# Machine-learning estimates for possibly hypothetical materials (not simulated directly)

Task: estimate the ML-HSE06 hybrid DFT result for Ga on the Si site (Ga(Si)) in ruthenium monosilicide (space group No. 198) (remark: further charges may be stable).
Answer: acceptor ionization energy (0/-) 0.00 eV

Q: What does ML-r²SCAN with HSE06 band edges give for a Cu-on-Sb antisite defect (Cu(Sb)) in copper antimony disulphide (space group No. 9) (remark: further charges may be stable)?
A: The acceptor ionization energy (0/-) is 0.28 eV.

Q: What does ML-r²SCAN with HSE06 band edges give for N on O's site in Ca6SnO8 (space group Fm-3m) (remark: further charges may be stable)?
A: The acceptor ionization energy (0/-) is 2.55 eV.

Task: estimate the ML-r²SCAN with HSE06 band edges result for interstitial F in KCaF3 (space group Pm-3m) (remark: further charges may be stable).
Answer: acceptor ionization energy (0/-) 2.31 eV

Task: estimate the ML-HSE06 hybrid DFT result for a H interstitial (H(i)) in In3Sc2YSe6 (space group No. 12) (remark: further charges may be stable).
Answer: acceptor ionization energy (0/-) 0.00 eV

Q: What does ML-r²SCAN with HSE06 band edges give for a F vacancy (V(F)) in GaSrF5 (space group No. 14) (remark: further charges may be stable)?
A: The acceptor ionization energy (0/-) is 6.43 eV.

Task: estimate the ML-r²SCAN with HSE06 band edges result for Fe on the Si site (Fe(Si)) in MgSi6ON8 (space group No. 44) (remark: further charges may be stable).
Answer: acceptor ionization energy (0/-) 1.45 eV

Q: What does ML-DD-RSH-CAM give for Co on the Ti site (Co(Ti)) in SnTiO4 (space group No. 109) (remark: further charges may be stable)?
A: The acceptor ionization energy (0/-) is 1.43 eV.

Q: What does ML-r²SCAN+rVV10 with HSE06 band edges give for an As vacancy (V(As)) in InAsSe3 (space group No. 36) (remark: further charges may be stable)?
A: The acceptor ionization energy (0/-) is 0.26 eV.

Q: What does ML-HSE06 hybrid DFT give for Te vacancy in Rb2NaIn3Te6 (space group P-3m1) (remark: further charges may be stable)?
A: The acceptor ionization energy (0/-) is 1.09 eV.

Task: estimate the ML-r²SCAN with HSE06 band edges result for a H vacancy (V(H)) in CsH2I3O9 (space group No. 1) (remark: further charges may be stable).
Answer: acceptor ionization energy (0/-) 1.26 eV

Q: What does ML-HSE06 hybrid DFT give for an O vacancy (V(O)) in TlCaN3O6 (space group No. 146) (remark: further charges may be stable)?
A: The acceptor ionization energy (0/-) is 3.68 eV.

Task: estimate the ML-r²SCAN with HSE06 band edges result for As on the Ge site (As(Ge)) in GeNbO4 (space group No. 7) (remark: further charges may be stable).
Answer: acceptor ionization energy (0/-) 2.37 eV

Task: estimate the ML-r²SCAN with HSE06 band edges result for N on the F site (N(F)) in YKFr2As2F16 (space group No. 14) (remark: further charges may be stable).
Answer: acceptor ionization energy (0/-) 4.36 eV

Task: estimate the ML-DD-RSH-CAM result for C on the As site (C(As)) in SnBe2GeAs4 (space group No. 82) (remark: further charges may be stable).
Answer: acceptor ionization energy (0/-) 0.01 eV

Task: estimate the ML-r²SCAN+rVV10 with HSE06 band edges result for Mg on the Y site (Mg(Y)) in ScYSe3 (space group No. 12) (remark: further charges may be stable).
Answer: acceptor ionization energy (0/-) 0.01 eV

Task: estimate the ML-DD-RSH-CAM result for a N-on-Si antisite defect (N(Si)) in SrSi7N10 (space group No. 7) (remark: further charges may be stable).
Answer: acceptor ionization energy (0/-) 3.12 eV

Task: estimate the ML-HSE06 hybrid DFT result for Pm on Pd's site in PdGaF5 (space group C2221) (remark: further charges may be stable; 4f levels left out).
Answer: acceptor ionization energy (0/-) 3.31 eV

Task: estimate the ML-HSE06 hybrid DFT result for W on the Ti site (W(Ti)) in GaTiKO4 (space group No. 127) (remark: further charges may be stable).
Answer: acceptor ionization energy (0/-) 5.07 eV

Task: estimate the ML-r²SCAN with HSE06 band edges result for Al on the Ge site (Al(Ge)) in Ge5Si11 (space group No. 8) (remark: further charges may be stable).
Answer: acceptor ionization energy (0/-) 0.02 eV

Q: What does ML-r²SCAN with HSE06 band edges give for a N vacancy (V(N)) in YBeSiN3 (space group No. 9) (remark: further charges may be stable)?
A: The acceptor ionization energy (0/-) is 3.90 eV.

Q: What does ML-DD-RSH-CAM give for an O vacancy (V(O)) in MgBaO2 (space group No. 152) (remark: further charges may be stable)?
A: The acceptor ionization energy (0/-) is 6.23 eV.

Task: estimate the ML-r²SCAN with HSE06 band edges result for a vanadium vacancy (Vac(V)) in VTaTl6S8 (space group No. 215) (remark: further charges may be stable).
Answer: acceptor ionization energy (0/-) 1.14 eV

Q: What does ML-r²SCAN with HSE06 band edges give for N on In's site in Ga3InN4 (space group Pm) (remark: further charges may be stable)?
A: The acceptor ionization energy (0/-) is 1.92 eV.

Q: What does ML-r²SCAN with HSE06 band edges give for a Sn vacancy (V(Sn)) in SnCuYS3 (space group No. 63) (remark: further charges may be stable)?
A: The acceptor ionization energy (0/-) is 0.00 eV.

Task: estimate the ML-r²SCAN+rVV10 with HSE06 band edges result for I on Te's site in AlGeTe (space group R-3m) (remark: further charges may be stable).
Answer: acceptor ionization energy (0/-) 1.06 eV

Task: estimate the ML-r²SCAN+rVV10 with HSE06 band edges result for Li on the Zn site (Li(Zn)) in Zn4Te3Se (space group No. 215) (remark: further charges may be stable).
Answer: acceptor ionization energy (0/-) 0.07 eV

Task: estimate the ML-r²SCAN with HSE06 band edges result for N on the O site (N(O)) in Nb2SrO4 (space group No. 57) (remark: further charges may be stable).
Answer: acceptor ionization energy (0/-) 0.06 eV

Q: What does ML-r²SCAN with HSE06 band edges give for Ir on the Ti site (Ir(Ti)) in titania (space group No. 61) (remark: further charges may be stable)?
A: The acceptor ionization energy (0/-) is 2.57 eV.

Q: What does ML-HSE06 hybrid DFT give for a S vacancy (V(S)) in Mn5NaS8 (space group No. 1) (remark: further charges may be stable)?
A: The acceptor ionization energy (0/-) is 0.93 eV.

Q: What does ML-r²SCAN with HSE06 band edges give for Li on Be's site in BeSiP2 (space group I-42d) (remark: further charges may be stable)?
A: The acceptor ionization energy (0/-) is 0.11 eV.

Q: What does ML-r²SCAN with HSE06 band edges give for N on the Te site (N(Te)) in beta-tellurium(VI) oxide (remark: further charges may be stable)?
A: The acceptor ionization energy (0/-) is 2.01 eV.